Estimated by a model fitted to DFT

crystal & method & remark & work of separation [J m-2] \\
\hline
fcc Co(100) grown on ThCl4(100) & ML-predicted r²SCAN+rVV10 & this method failed a lab check: work of separation & 0.44 \\
BaSnF6(11-20) grown on BaMg2Sb2(0001) & ML-predicted r²SCAN+rVV10 & - & 0.6 \\
Zn(0001) on LaInO3(001) (orthorhombic perovskite structure) & ML-predicted r²SCAN+rVV10 & this method failed a lab check: a work of adhesion's change between two substrates & 0.93 \\
TbMg(110) grown on LaMg(110) & ML-predicted r²SCAN+rVV10 & - & 1.78 \\